Rough figures, taken from calculations and perturbed at random.

Turning to InPt in contact with a-HfSiO4 (remark: a learned potential made the glass), the approximate r2SCAN unrelaxed work of separation amounts to 0.5 J/m².
The value we adopt for the approximate HSE06 segregation energy (from the interior of Si) of substitutional Sb on Ge or Si sites at the Si0.5Ge0.5/Si(111) interface (areal density 1.95 × 10¹⁴ cm⁻²) (remark: the alloy is an ordered stand-in) is 0.07 eV.
When Se in place of As or P at the interface of In0.5Ga0.5P on GaAs(001) (1.56×10¹⁴ per cm²) is treated with approximate HSE06, the segregation energy (from the interior of In0.5Ga0.5P) is about 0.06 eV.
If you need the hole barrier from the first layer into the second for In0.1875Al0.4375Ga0.375As0.375Sb0.625/GaSb, strained to GaSb (110), approximate HSE06+SOC gives about -0.23 eV.
For gallium-vacancy-assisted migration of gallium-site scandium in β-gallium oxide (q=-3) (remark: r2SCAN's barrier changed by -0.47 eV from the smaller supercell to the larger, so it may not be converged in the cell's size), we find the approximate HSE06 migration barrier (along [0 1 0]) to be 2.18 eV.
The value we adopt for the approximate r2SCAN+rVV10 with HSE06 band edges hole barrier of 1L ZrSe2 contacted by Ta2Se (remark: this method failed a lab check: a barrier's change between two contacts, against spectra) is about 1.36 eV.
For the binding energy (positive if they attract) (Sb_Si(+1) + Te_Si(0) + e⁻ → Sb_Si–Te_Si(0)) for a Sb_Si-Te_Si pair in silicon-I, the approximate HSE06 value is about 0.59 eV.
Next is Bi in place of As at the interface of Al0.25Ga0.75As on GaAs(001) (1.56×10¹⁴ per cm²), where approximate r2SCAN puts the segregation energy (from the interior of Al0.25Ga0.75As) at -0.08 eV.
According to approximate r2SCAN (Ansatz, on VASP's structure), the shift of the electron barrier for Si-site Ga at the junction of amorphous Ni0.50(Si,Ge)0.50 with Si0.5Ge0.5 (sample no. 1, layer 3, site no. 1, local environment: 2 Ge, 2 Si) equals about 0.3 eV.
The binding energy (positive if they attract) (C_O(-2) + Ti_Hf(-1) → C_O–Ti_Hf(-3)) for C on O's site next to Ti on Hf's site in HfO2 (Pca21), according to approximate r2SCAN, is 0.01 eV.
System: substitutional Be on the Si site at the GaP/Si(001) interface (areal density 1.69 × 10¹⁴ cm⁻²); functional: approximate r2SCAN; segregation energy (from the interior of Si): -1.1 eV.
Method: approximate r2SCAN; property: segregation energy (from the interior of Si0.25Ge0.75); structure: the Cu interstitial at the interface between the Ge layer and the underlying Si0.25Ge0.75(001) (areal density 1.59 × 10¹⁴ cm⁻²) (remark: another sort of site lies lower; the alloy is an ordered stand-in); value: about 0.01 eV.
With approximate r2SCAN, the solute-vacancy binding energy (positive if they attract) for niobium-vacancy-assisted migration of niobium-site tungsten in bcc niobium is about 0.02 eV.
[approximate HSE06] The binding energy (positive if they attract) (between neutral defects) for a Cl_O-Sn_Ga pair in β-gallium oxide (C2/m, no. 12) is about -0.7 eV.
In the approximate r2SCAN description of aluminum hopping between interstitial positions in diamond-cubic germanium (q=+1), the migration barrier (in all three dimensions) is 1.2 eV.
This section concerns a Sc_Hf-Cu_i pair in baddeleyite-type hafnium oxide, whose transition level above valence band (0/-2) in approximate PBE0 is 4.97 eV.
